- Mg on GaN(10-10): ML-r2SCAN with HSE06 band edges (remark: this method failed a lab check) electron barrier 1.21 eV
- MgAu contact on 4H-SiC(0001): ML-r2SCAN with HSE06 band edges (remark: this method failed a lab check) electron barrier 1.45 eV
- MoNi4 on ZnTe(001): ML-r2SCAN with HSE06 band edges (remark: this method failed a lab check) electron barrier 1.48 eV
- ScIr on BeTe(001): ML-r2SCAN with HSE06 band edges (remark: this method failed a lab check) electron barrier 1.75 eV
- ZrIr3 contact on InGaAs2(110): ML-r2SCAN with HSE06 band edges (remark: this method failed a lab check) electron barrier -0.11 eV
- YC2 contact on GaN(0001): ML-r2SCAN with HSE06 band edges (remark: this method failed a lab check) electron barrier 0.54 eV
- NbZn3 contact on Cd2SeTe(001): ML-r2SCAN with HSE06 band edges (remark: this method failed a lab check) electron barrier 0.05 eV
- BeAu contact on β-Ga2O3(100): ML-r2SCAN with HSE06 band edges (remark: this method failed a lab check) electron barrier 0.14 eV
- ZrZn on diamond(001): ML-r2SCAN with HSE06 band edges (remark: this method failed a lab check) electron barrier 4.10 eV
- PdGe contact on InGaP2(001): ML-r2SCAN with HSE06 band edges (remark: this method failed a lab check) electron barrier 0.96 eV
- YRh2 contact on Ge(001): ML-r2SCAN with HSE06 band edges (remark: this method failed a lab check) electron barrier 0.37 eV
- RhTe2 contact on GaAs(001): ML-r2SCAN with HSE06 band edges (remark: this method failed a lab check) electron barrier 0.85 eV
- VRh3 contact on Ga2AsSb(001): ML-r2SCAN with HSE06 band edges (remark: this method failed a lab check) electron barrier 0.22 eV
- NiB contact on ZnSe(110): ML-r2SCAN with HSE06 band edges (remark: this method failed a lab check) electron barrier 0.89 eV
- Ti3AlC2 contact on N-terminated diamond(111): ML-r2SCAN with HSE06 band edges (remark: this method failed a lab check) electron barrier 2.41 eV
- ScRh3 on c-BN(110): ML-r2SCAN with HSE06 band edges (remark: this method failed a lab check) electron barrier 2.96 eV